## Ir$_2$InPo$_3$ in P4/nmm, no. 129
ML-r2SCAN+rVV10 results
unscreened plasma energy of free electrons: 3.36 eV